Calculated results with some random noise added

crystal; symmetry; system; theory; remark; result
wurtzite GaN; P63mc; Sc_Ga substitutional defect as a nearest neighbour of Ca occupying one Ga site; approximate HSE06; -; pair binding energy for a Fermi level at the conduction band's bottom 0.19 eV
baddeleyite-type HfO2; -; In-on-Hf substitution immediately neighbouring substitutional Si on the Hf site; approximate HSE06; -; charge-conserving binding energy for In_Hf(-1) + Si_Hf(0) → In_Hf–Si_Hf(-1) 0.33 eV
4H-SiC; -; 1NN complex of the C_i defect with the C-on-Si substitution; approximate HSE06; -; charge-conserving binding energy for C_Si(0) + C_i(-1) → C_Si–C_i(-1) 3.87 eV
alpha-SnO; -; 1NN complex of a vacancy left by a missing O atom with substitutional F on the O site; approximate HSE06; -; binding energy in the neutral charge state -0.39 eV
beta-Ga2O3; -; substitutional Be on the Ga site next to an extra H atom between lattice sites; approximate HSE06; -; binding energy with the Fermi level at the conduction band's bottom 0.79 eV
zinc-blende GaAs; -; Cu on Ga's site next to Si on As's site; approximate HSE06; Cu_Ga–Si_As can rearrange into a lower defect; fixed-charge binding energy (q = -2) -0.03 eV
C; Fd-3m; Al atom occupying a C site next to As replacing a C atom; approximate HSE06; -; binding energy evaluated at mid-gap -0.5 eV
wurtzite AlN; -; germanium atom occupying an aluminum site beside carbon substituting for nitrogen; approximate HSE06; C_N(+5) may not be converged; binding energy (positive if they attract) (Fermi level at the valence band's top) -1.46 eV
monoclinic ZrO2; P21/c; Sc_Zr-Y_Zr complex; approximate HSE06; the host may rearrange around Sc_Zr–Y_Zr(0); binding energy for Sc_Zr(0) + Y_Zr(0) → Sc_Zr–Y_Zr(0) 1.67 eV
Hf0.5Zr0.5O2 in hafnia's polar orthorhombic form, with Hf and Zr in alternate (001) planes; -; C_O-Y_Hf complex; approximate HSE06; -; binding energy (attraction positive) for C_O(-2) + Y_Hf(-1) → C_O–Y_Hf(-3) -0.82 eV
c-Si; -; Zn_Si substitutional defect and Cu at an interstitial site on neighbouring sites; approximate HSE06; -; stabilization energy of the pair in Zn_Si(-2) + Cu_i(+1) → Zn_Si–Cu_i(-1) 1.37 eV
wurtzite ZnO; -; Cu_Zn-In_Zn pair; approximate HSE06; -; pair binding energy at total charge 0 0.34 eV
α-quartz SiO2; -; F substituting for O paired with an interstitial H atom at nearest-neighbour distance; approximate HSE06; -; binding energy associated with F_O(-1) + H_i(-1) → F_O–H_i(-2) -0.47 eV
HfSiO4; I41/amd; oxygen vacancy beside aluminum in place of one silicon atom; approximate HSE06; -; binding energy of the +1 complex 1.17 eV
InGaZnO4; P2/m; N on O's site next to a vacancy of Ga, an ordered alloy; approximate HSE06; "the host may rearrange around N_O–v_Ga(0); the host may rearrange around v_Ga(0); v_Ga can rearrange into a lower defect"; complex binding energy for total charge 0 3.36 eV
c-In2O3; -; Hf on In's site next to a vacancy of O; approximate HSE06; -; binding energy when E_F lies at the conduction band's bottom -0.94 eV